Neural-network predictions for possibly hypothetical materials

ML-DD-r²SCANH with spin-orbit coupling predicts that triclinic Nb6H19C6NO3 (space group P1) has an estimated band-gap energy of 2.15 eV.